Predictions of a model fitted to DFT for possibly hypothetical materials (not simulated directly):

When CdDy2S4 (P-42m, tetragonal) is calculated with ML-r²SCAN, the electronic permittivity by r2SCAN is 6.1.
We ran ML-r2SCAN+rVV10 on Cu(111) on Sr-ended SrZrO3(010) (orthorhombic perovskite structure) (remark: this method failed a lab check) and found that its work of separation is 0.9 J/m².
We ran ML-r²SCAN on CdPtZn (P63/mmc, hexagonal) and found that its shear modulus is 35 GPa.
We ran ML-r²SCAN on Al3NdTe6 (21-31) (P-31c, trigonal) (remark: 4f levels left out) and found that its ionization energy is 5.7 eV.
We ran ML-r²SCAN on Mn3GeAs2Ir6 (Fm-3m) and found that its mean linear thermal expansion at 300 K is 10 ppm/K.
When Zn0.625Cd0.375Se/Hg0.125Zn0.5625Cd0.3125Se on Zn0.625Cd0.375Se(001) is calculated with ML-HSE06 with spin–orbit coupling (remark: this method failed a lab check), the electron barrier from the first layer into the second is -0.2 eV.
We ran ML-r2SCAN+D3 on amorphous As19Te57Sb24 (remark: a learned potential made the glass) and found that its formation energy is 0.0 eV/atom.
When AsCoLa2O6 (P21/c, monoclinic) is calculated with ML-r2SCAN+U, the mean electron effective mass is 2.6 m_e.